# Approximate values from a learned model for known or invented materials (not calculations)

With ML-DFT-r2SCAN, we obtain for Ag2Rh2TiS6 [C2/m] (at 300 K) a percentage of the inverse lifetime of heat-carrying phonons due to four-phonon collisions of 22.9.
With ML-DFT-r2SCAN, we obtain for tetragonal CsRbWO₂F₄ [P4̄m2] (300 K) a percentage of the inverse lifetime of heat-carrying phonons due to four-phonon collisions of 24.1.
With ML-r2SCAN+rVV10, we obtain for monoclinic ZrCl₃ [C2/m] (300 K) a percentage of the inverse lifetime of heat-carrying phonons due to four-phonon collisions of 12.4.
Calculations on rhombohedral Na₇Sc₈AgTe₂S₁₄ [R3̄m] (300 K) with ML-DFT-r2SCAN yield a percentage of the inverse lifetime of heat-carrying phonons due to four-phonon collisions of 13.0.
With ML-r2SCAN+rVV10, we obtain for monoclinic Ba₂O(O₂) [C2/m] (300 K) a percentage of the inverse lifetime of heat-carrying phonons due to four-phonon collisions of 21.7.
Calculations on SrCd2CrN4 [Pmn21] (at 300 K) with ML-DFT-r2SCAN yield a percentage of the inverse lifetime of heat-carrying phonons due to four-phonon collisions of 9.4.
With ML-r2SCAN+rVV10, we obtain for monoclinic GaIrS₃ [P2₁/m] (300 K) a percentage of the inverse lifetime of heat-carrying phonons due to four-phonon collisions of 5.61.
With ML-DFT-r2SCAN, we obtain for Y3Cu3Sb4 [I-43d] (at 300 K) a percentage of the inverse lifetime of heat-carrying phonons due to four-phonon collisions of 4.78.
With ML-r2SCAN+rVV10, we obtain for rhombohedral BeCdTe₂ [R3m] (300 K) a percentage of the inverse lifetime of heat-carrying phonons due to four-phonon collisions of 16.1.
With ML-r2SCAN+rVV10, we obtain for orthorhombic Ba₃MgSe₇ [Imm2] (300 K) a percentage of the inverse lifetime of heat-carrying phonons due to four-phonon collisions of 8.4.
Calculations on MgAl2Se3S [P1] (at 300 K) with ML-DFT-r2SCAN yield a percentage of the inverse lifetime of heat-carrying phonons due to four-phonon collisions of 6.5.
Calculations on orthorhombic KMnScS₃ [Cmcm] (300 K) with ML-DFT-r2SCAN yield a percentage of the inverse lifetime of heat-carrying phonons due to four-phonon collisions of 16.7.
Calculations on triclinic C₂₁H₁₆N₂ [P1̄] (300 K) with ML-r2SCAN+rVV10 yield a percentage of the inverse lifetime of heat-carrying phonons due to four-phonon collisions of 18.0.
With ML-r2SCAN+U, we obtain for CoTaO4 [Pnma] (at 300 K) a percentage of the inverse lifetime of heat-carrying phonons due to four-phonon collisions of 2.60.
With ML-r2SCAN+rVV10, we obtain for Mg3Te2Se [Cc] (at 300 K) a percentage of the inverse lifetime of heat-carrying phonons due to four-phonon collisions of 13.6.
With ML-DFT-r2SCAN, we obtain for orthorhombic Sc₂TeO₆ [Pnnm] (300 K) a percentage of the inverse lifetime of heat-carrying phonons due to four-phonon collisions of 2.79.
Calculations on tetragonal Sr₃Fe₂O₆ [I4/mmm] (300 K) with ML-r2SCAN+U yield a percentage of the inverse lifetime of heat-carrying phonons due to four-phonon collisions of 8.1.
Calculations on monoclinic Rb₅KO₃ [P2/m] (300 K) with ML-r2SCAN+rVV10 yield a percentage of the inverse lifetime of heat-carrying phonons due to four-phonon collisions of 17.4.
Calculations on Ba4Al4SnGeAs8 [R-3] (at 300 K) with ML-r2SCAN+rVV10 yield a percentage of the inverse lifetime of heat-carrying phonons due to four-phonon collisions of 8.4.
Calculations on HfAs2Te6 [P1] (at 300 K) with ML-r2SCAN+rVV10 yield a percentage of the inverse lifetime of heat-carrying phonons due to four-phonon collisions of 7.6.
With ML-r2SCAN+rVV10, we obtain for orthorhombic Ba₂InAsTe₅ [Cmc2₁] (300 K) a percentage of the inverse lifetime of heat-carrying phonons due to four-phonon collisions of 10.8.
With ML-DFT-r2SCAN, we obtain for monoclinic Cu₂Mg₂TeO₆ [C2/m] (300 K) a percentage of the inverse lifetime of heat-carrying phonons due to four-phonon collisions of 10.1.
With ML-DFT-r2SCAN, we obtain for monoclinic Rb₂NaTiOF₅ [P2₁/c] (300 K) a percentage of the inverse lifetime of heat-carrying phonons due to four-phonon collisions of 17.5.
Calculations on orthorhombic ZnNi₂O₃ [Immm] (300 K) with ML-r2SCAN+U yield a percentage of the inverse lifetime of heat-carrying phonons due to four-phonon collisions of 9.9.
Calculations on monoclinic Sr₂HfZrO₆ [P2₁/c] (300 K) with ML-DFT-r2SCAN yield a percentage of the inverse lifetime of heat-carrying phonons due to four-phonon collisions of 10.5.
With ML-DFT-r2SCAN, we obtain for monoclinic SrAgGaS₃ [P2₁/m] (300 K) a percentage of the inverse lifetime of heat-carrying phonons due to four-phonon collisions of 15.9.
Calculations on orthorhombic PdPtSe₂ [Pmna] (300 K) with ML-DFT-r2SCAN yield a percentage of the inverse lifetime of heat-carrying phonons due to four-phonon collisions of 9.7.
With ML-DFT-r2SCAN, we obtain for BaGeO2 [R-3m] (at 300 K) a percentage of the inverse lifetime of heat-carrying phonons due to four-phonon collisions of 15.9.
Calculations on HfFeRuGe [F-43m] (at 300 K) with ML-DFT-r2SCAN yield a percentage of the inverse lifetime of heat-carrying phonons due to four-phonon collisions of 5.27.
Calculations on monoclinic Sr₂TiO₄ [P2₁/c] (300 K) with ML-DFT-r2SCAN yield a percentage of the inverse lifetime of heat-carrying phonons due to four-phonon collisions of 10.9.
Calculations on W3MoSe8 [P-6m2] (at 300 K) with ML-r2SCAN+rVV10 yield a percentage of the inverse lifetime of heat-carrying phonons due to four-phonon collisions of 2.15.
With ML-DFT-r2SCAN, we obtain for orthorhombic CaSbO₂N [Pmc2₁] (300 K) a percentage of the inverse lifetime of heat-carrying phonons due to four-phonon collisions of 6.8.